Surrogate-model predictions

{"formula": "ordered Hf0.5Zr0.5O2", "sg": "Pc, no. 7", "case": "Cu-N pair (Cu_Hf–N_i), alloy with ordered site occupancy", "xc": "surrogate HSE06 hybrid DFT", "E_bind for Fermi energy at mid-gap (positive means attraction) [eV]": 1.23}